A fitted model's guesses for possibly hypothetical materials.

Formula & Symmetry & Case & Theory & VBM depth below vacuum [eV] \\
\hline
Ca1 Ce1 P2 & I4$_{1}$/amd, tetragonal & (105) surface, from the bulk band edges & ML-r2SCAN meta-GGA & 4.2 \\
Be1 P2 Sn1 & I$\bar{4}$2d, tetragonal & (101) surface, from the bulk band edges & ML-HSE06 hybrid DFT & 5.2 \\
F4 Mn1 Zn1 & I4$_{1}$/a, tetragonal & (001) surface, from the bulk band edges & ML-HSE06 hybrid DFT & 8.5 \\
Ga2 In1 O6 Sc1 & Pca2$_{1}$, orthorhombic & (010) surface, from the bulk band edges & ML-HSE06 hybrid DFT & 8.6 \\
B1 Ga1 P2 & I$\bar{4}$2d, tetragonal & (101) surface, from the bulk band edges & ML-HSE06 hybrid DFT & 5.3 \\
Ca1 Na1 O12 Sc1 Si4 Zn1 & C2, monoclinic & (001) surface, from the bulk band edges & ML-r2SCAN meta-GGA & 7.1 \\
Ge1 N6 Sr7 & Pbcn, orthorhombic & (100) surface, from the bulk band edges & ML-r2SCAN meta-GGA & 2.0 \\
Mg1 Mo2 O10 P2 & P$\bar{1}$, triclinic & (2$\bar{1}$0) surface, from the bulk band edges & ML-HSE06 hybrid DFT & 6.0 \\
Ba2 Cr1 O5 & Cm, monoclinic & (510) surface, from the bulk band edges & ML-HSE06 hybrid DFT & 6.1 \\
Al1 Li5 S4 & P2$_{1}$/m, monoclinic & (001) surface, from the bulk band edges & ML-HSE06 hybrid DFT & 5.6 \\
Co2 O3 & Pbcn, orthorhombic & (001) surface, from the bulk band edges & ML-HSE06 hybrid DFT & 7.9 \\
HgBaVF6 & P-31c & (11-24) surface, from the bulk band edges & ML-HSE06 hybrid DFT & 5.1 \\
La1 Sc1 Se3 & Pnma, orthorhombic & (101) surface, from the bulk band edges & ML-r2SCAN+rVV10 & 5.4 \\
Cu2 O4 Y1 & C2/c, monoclinic & (010) surface, from the bulk band edges & ML-r2SCAN meta-GGA & 5.5 \\
Cd1 I4 Mg3 O24 Sc4 & Cmmm, orthorhombic & (221) surface, from the bulk band edges & ML-r2SCAN meta-GGA & 7.4 \\
Cd1 Cu2 S4 Si1 & I$\bar{4}$2m, tetragonal & (001) surface, from the bulk band edges & ML-r2SCAN meta-GGA & 5.0 \\